Estimated by a model fitted to DFT

Compound	Symmetry	System	Method	Remark	Result
molybdenite (MoS2)	P63/mmc, #194	vacancy–Te complex (V_Mo–Te_S)	ML-predicted HSE	shallow levels aren't counted	(1−/2−) defect level above the top of the valence band 0.79 eV
zircon-type ZrSiO4	-	K–Cu complex (K_Si–Cu_Zr)	estimated HSE	shallow levels aren't counted	(3−/4−) defect level above the top of the valence band 3.26 eV
Si	-	Zn–Be complex (Zn_Si–Be_Si)	ML-predicted HSE	-	complex binding energy (positive = bound) for (Be_Si–Zn_Si)^{0} from Be_Si^{2-} + Zn_Si^{1+} + h⁺ 1.5 eV
sapphire (Al2O3)	-	Y–Li complex (Y_Al–Li_Al)	estimated HSE	-	complex binding energy (positive = bound) for neutral defects 0.74 eV
wurtzite AlN	P63mc	In on Al's site next to Li on Al's site	ML-HSE	shallow levels aren't counted	(0/1−) defect level below the bottom of the conduction band 4.47 eV
GaSb	F-43m	Ca migration by the interstitial mechanism, zinc-blende, charge +2	surrogate r²SCAN	-	migration barrier 1.28 eV
Ga2O3	C2/m	Nb migration by the interstitial mechanism, β-phase, charge +2	ML-estimated r²SCAN	-	migration barrier 1.22 eV
cubic BN	F-43m, #216	La–C complex (La_B–C_N)	ML-estimated HSE	-	complex binding energy (positive = bound) for (C_N–La_B)^{2+} from C_N^{1+} + La_B^{1+} 1.88 eV
hexagonal BeO	P63mc, #186	vacancy-mediated Hf diffusion on the Be sublattice, wurtzite, net charge 0	ML-estimated r²SCAN	-	migration barrier 2.55 eV
cubic Sc2O3	Ia-3	vacancy of O next to interstitial Fe	surrogate HSE	shallow levels aren't counted	(1+/0) defect level above the top of the valence band 4.33 eV
beta-Si3N4	-	Si–Mn complex (Si_i–Mn_Si)	surrogate HSE	shallow levels aren't counted	(2+/1+) defect level below the bottom of the conduction band 5.26 eV
ZnO	-	Cl–vacancy complex (Cl_i–V_O)	ML-estimated HSE	-	complex binding energy (positive = bound) for neutral defects 0.83 eV
m-ZrO2	-	W–La complex (W_Zr–La_Zr)	surrogate HSE	shallow levels aren't counted	(0/1−) defect level above the top of the valence band 3.74 eV
alpha-quartz SiO2	P3221	Mg on Si's site next to interstitial O	estimated HSE	-	complex binding energy (positive = bound) for neutral defects 2.5 eV
GaN	-	Hf–C complex (Hf_Ga–C_N)	ML-HSE	-	complex binding energy (positive = bound) for (C_N–Hf_Ga)^{0} from C_N^{1-} + Hf_Ga^{1+} 0.5 eV
cubic In2O3	Ia-3, #206	vacancy-mediated Ga diffusion on the In sublattice, bixbyite, triply negative	ML-r²SCAN	-	migration barrier 2.16 eV